Estimates, from a fitted model

For each compound: ML-estimated forbidden gap [electron volts]; ML-estimated bulk modulus [GPa]
ScTi0.15V2.85O9 2.64 42.9
S3W 1.58 27.6
KBi3Sb6F34 4.56 25.7
AsS0.8Se0.2I 1.86 16.0
CeBrO 3.09 53
Cs2BaInPS6 3.28 21.4
Gd0.76Sc1.24Se3 (Cmcm) 1.17 68
Bi2Se2O 0.64 62
LaCoSe0.05S2.95 0.61 76
NdIn2Fe8S18 0.48 57
Zr0.86Ti0.14S3 1.75 44.9
SrCaMo2O7 2.40 70
In1.6Sb0.4Na0.3O2.92 3.24 137
CaCuTeF 2.71 62
SnS0.1O0.9 1.49 32.5
P3N2O10 3.88 17.8